ML-r²SCAN+rVV10 predicts that the TaS<sub>2</sub>/single-layer GaSe contact has an unrelaxed interfacial cleavage energy of 0.26 J/m^2.
ML-r²SCAN+rVV10 gives the (111) surface plane of ThB<sub>2</sub> (Cmmm, No. 65) a work function Φ of 2.93 eV.
ML-r2SCAN gives AgCuZnSiTe<sub>4</sub> (Pc, No. 7) a CBM effective mass of 0.32 m₀.
ML-r²SCAN+U gives the (40-1) surface plane of CaSc<sub>22</sub>Fe<sub>8</sub>O<sub>46</sub> (C2/c, No. 15) a valence band maximum below the vacuum level of 5.61 eV.
ML-r2SCAN predicts that the (10-110) surface plane of WB<sub>3</sub> (R-3m, No. 166) has a H adsorption energy (r2SCAN) of -1.20 eV.
an ML model of the study of a defect (r²SCAN, against HSE06's band edges) gives I at an interstitial site in La<sub>2</sub>Se<sub>2</sub>O<sub>9</sub> (P-1, No. 2) (remark: further charges may be stable) an E<sub>f</sub>(defect) at E<sub>F</sub> = (E<sub>V</sub> + E<sub>C</sub>)/2 for the most favorable chemical potentials of 3.28 eV.
ML-r²SCAN+rVV10 gives CoI<sub>2</sub>F<sub>12</sub> (P1, No. 1) a CBM effective mass of 7.5 m₀.
an ML model of the study of a defect (r²SCAN+rVV10, against HSE06's band edges, with one trapped carrier's self-interaction removed) predicts that substitutional P on the Si site in Si<sub>2</sub>O<sub>2</sub>F<sub>4</sub> (Pbca, No. 61) (remark: further charges may be stable) has an E<sub>f</sub>(defect) at E<sub>F</sub> = (E<sub>V</sub> + E<sub>C</sub>)/2 for the most favorable chemical potentials of 0.79 eV.